ML estimates for real and hypothetical materials (not calculations).

When HgNb4Mo5 (space group P4/mmm) is calculated with ML-r²SCAN, the imaginary part of the interband dielectric function at 0.5 eV is 104. We ran ML-r²SCAN on Dy2Ir2Be (space group C2/c) and found that its imaginary part of the interband dielectric function at 0.5 eV is 54. When ScAu6In5 (space group Immm) is calculated with ML-r²SCAN, the imaginary part of the interband dielectric function at 0.5 eV is 142. We ran ML-r²SCAN on Sr6CaAl3Pt2Au8 (space group I4/mmm) and found that its imaginary part of the interband dielectric function at 0.5 eV is 72. When Sn₃Cd₂Ba (space group C2/m) is calculated with ML-r²SCAN, the imaginary part of the interband dielectric function at 0.5 eV is 64. We ran ML-r²SCAN on CsIn₃SiAg₂Ru₂S₃ (space group P1̄) and found that its imaginary part of the interband dielectric function at 0.5 eV is 11.4. We ran ML-r²SCAN on Tl₇Nb₆Np₂₁C₁₂ (space group P1̄) and found that its imaginary part of the interband dielectric function at 0.5 eV is 55. When ZnNi₆Mg₅ (space group Immm) is calculated with ML-r²SCAN, the imaginary part of the interband dielectric function at 0.5 eV is 46. When AuAlRhLa (space group Pmmm) is calculated with ML-r²SCAN, the imaginary part of the interband dielectric function at 0.5 eV is 54. We ran ML-r²SCAN on SrRuRhBi2 (space group R-3m) and found that its imaginary part of the interband dielectric function at 0.5 eV is 34.2. We ran ML-r²SCAN+rVV10 on BiSn₂Ba₂ (space group Immm) and found that its imaginary part of the interband dielectric function at 0.5 eV is 14.5. We ran ML-r²SCAN on AuInCaGe₂ (space group I4̄m2) and found that its imaginary part of the interband dielectric function at 0.5 eV is 28.8. When TaHfN (space group P4/nmm) is calculated with ML-r²SCAN, the imaginary part of the interband dielectric function at 0.5 eV is 43.5. When Ga₂Ta₈GeC₃S₂ (space group P6̄m2) is calculated with ML-r²SCAN, the imaginary part of the interband dielectric function at 0.5 eV is 56. We ran ML-r²SCAN on Ga₄Zn₃Sr₂ (space group C2/m) and found that its imaginary part of the interband dielectric function at 0.5 eV is 57. When Zn₂Au₃La₂ (space group C2/m) is calculated with ML-r²SCAN, the imaginary part of the interband dielectric function at 0.5 eV is 83. We ran ML-r²SCAN on Ga₆Ba₅ (space group Cmmm) and found that its imaginary part of the interband dielectric function at 0.5 eV is 27.3. When ZnCu₃Ni₆ (space group Cm) is calculated with ML-r²SCAN, the imaginary part of the interband dielectric function at 0.5 eV is 97. We ran ML-r²SCAN on Al₇Ag₄Ca₃ (space group C2/m) and found that its imaginary part of the interband dielectric function at 0.5 eV is 90. We ran ML-r²SCAN on MnCu3As2 (space group P4/nmm) and found that its imaginary part of the interband dielectric function at 0.5 eV is 32.0. When Co4Pd2Ag5 (space group P2/m) is calculated with ML-r²SCAN, the imaginary part of the interband dielectric function at 0.5 eV is 86. When Bi₂Tb₁₀Br₁₅ (space group P1̄) is calculated with ML-r²SCAN+rVV10, the imaginary part of the interband dielectric function at 0.5 eV is 5.3. When Al₉Sr₅ (space group R3̄m) is calculated with ML-r²SCAN, the imaginary part of the interband dielectric function at 0.5 eV is 56. We ran ML-r²SCAN+rVV10 on SbSe (space group P-3m1) and found that its imaginary part of the interband dielectric function at 0.5 eV is 11.1.